Calculated results with some random noise added

Q: What does approximate HSE06 hybrid DFT give for the complex formed by yttrium at the hafnium position and silicon at the hafnium position in monoclinic HfO2?
A: The binding energy (positive if they attract) (Si_Hf(+1) + Y_Hf(-1) → Si_Hf–Y_Hf(0)) is 0.93 eV.